Estimated by a model fitted to DFT

C (Fd-3m), Bi_C-C_i complex by surrogate HSE06 (remark: shallow levels aren't counted) -> ε(-1/-2) − E_V 5.19 eV
monoclinic HfO2, F_O-Ni_i pair by ML-HSE06 (remark: shallow levels aren't counted) -> thermodynamic charge transition level (+3/+2) from the valence band 1.97 eV
wurtzite GaN, interstitial Fe next to interstitial O by ML-predicted HSE06 (remark: shallow levels aren't counted) -> E(0/-1) − E_VBM 2.23 eV
wurtzite AlN (P63mc), interstitial Cr and In occupying one Al site on neighbouring sites by ML-estimated HSE06 (remark: shallow levels aren't counted) -> thermodynamic 0/-1 level above the valence band 5.23 eV
alpha-quartz SiO2 (P3221), Cu_i-Na_i complex by ML-estimated HSE06 (remark: shallow levels aren't counted) -> ε(0/-2) − E_V 7.69 eV
zinc-blende ZnSe, Re_Zn-W_Zn complex by ML-HSE06 (remark: shallow levels aren't counted) -> +2/+1 ionization level above the VBM 1.1 eV
zircon, ZrSiO4, carbon at a silicon site next to the zirconium vacancy by ML-estimated HSE06 (remark: shallow levels aren't counted) -> thermodynamic charge transition level (-1/-2) from the valence band 1.75 eV
α-Al2O3 (R-3c), 1NN complex of one Cu atom in an interstitial position with one Ta atom in place of a host Al atom by estimated HSE06 (remark: shallow levels aren't counted) -> +3/+2 charge-state transition energy above the VBM 4.12 eV
monoclinic ZrO2, complex of zinc in place of one zirconium atom and a beryllium atom at an interstitial site by surrogate HSE06 (remark: shallow levels aren't counted) -> energy of the 0/-2 transition above the valence band top 4.81 eV
cubic BN, Nb_B substitution next to a Na_i interstitial by ML-predicted HSE06 (remark: shallow levels aren't counted) -> transition level above valence band (+1/0) 4.37 eV
β-Ga2O3 (C2/m), oxygen interstitial beside molybdenum at a gallium site by ML-HSE06 (remark: shallow levels aren't counted) -> transition level for +2/+1 relative to the VBM 1.36 eV
alpha-quartz GeO2 (P3121), Fe on Ge's site next to a vacancy of Ge by ML-HSE06 (remark: shallow levels aren't counted) -> energy of the +1/0 transition above the valence band top 1.31 eV
rhombohedral perovskite LaAlO3, P_Al substitutional defect in the first coordination shell of an extra Be atom between lattice sites by ML-HSE06 (remark: shallow levels aren't counted) -> ε(+2/0) − E_V 4.61 eV
hexagonal La2O3, Al occupying one La site and C on the La sublattice on neighbouring sites by ML-estimated HSE06 (remark: shallow levels aren't counted) -> (+5/+4) level measured from the valence band maximum 0.13 eV
rutile SnO2 (P42/mnm), Re occupying one Sn site and Li on the Sn sublattice side by side by estimated HSE06 (remark: shallow levels aren't counted) -> E(+1/0) − E_VBM 0.86 eV
c-Si, complex of Pd at a Si site and Sb at a Si site by ML-predicted HSE06 (remark: shallow levels aren't counted) -> transition level for +1/0 relative to the VBM 0.52 eV